Within ML-r²SCAN+rVV10, Zr0.34As0.51Se0.15 glass (remark: a learned potential made the glass) is found to have a formation energy of -0.86 eV/atom.
Within ML-r²SCAN+rVV10, Hf0.3Y0.25Al0.25Si0.2O1.75 glass (remark: a learned potential made the glass) is found to have a Young's modulus of 120 GPa.
Within ML-HSE06, SrY5Cl17 in P1, no. 1 is found to have an electronic permittivity of 2.94.
Within ML-r2SCAN, LaCa4Mn5 in P4/mmm is found to have a bulk modulus of 31.0 GPa.
Within ML-r2SCAN, Cu0.64Ni0.24N0.12 glass (remark: a learned potential made the glass) is found to have a density of 8.15 g/cm³.
Within ML-r2SCAN, the (0 0 1) surface of CaAg2AlF8 in P2/m, no. 10 is found to have a surface energy of 0.32 J/m².
Within ML-r2SCAN, amorphous SiO2/HfO2 with an oxide layer of 75% Na and 25% Ho (remark: a learned potential made the glass; this method failed a lab check; the HfO2 is largely crystalline) is found to have a threshold shift of -1.347 V.
the interface of β-Ga2O3 with β-Al0.25Ga1.75O3 grown on β-Al1.25Ga0.75O3(001) was studied in an ML model of a dielectric-dependent hybrid + SOC (remark: this method failed a lab check), where its hole barrier from the first layer into the second equals 0.00 eV.
Within ML-r2SCAN, Ti9In4C6 in P3m1, no. 156 is found to have a bulk modulus of 145 GPa.
PdNiWO6 in P4212, no. 90 (T = 300 K) was studied in ML-r2SCAN, where its isotopically pure lattice thermal conductivity equals 12.8 W/(m K).
The (0 1 0) surface of Sr7Ge3O2 in Cmmm, no. 65 was studied in ML-RPBE, where its adsorption energy of N by RPBE equals 0.07 eV.
Within ML-r2SCAN, the (1 1 2) surface of In2TeS2 in I41md, no. 109 is found to have an ionization energy of 5.68 eV.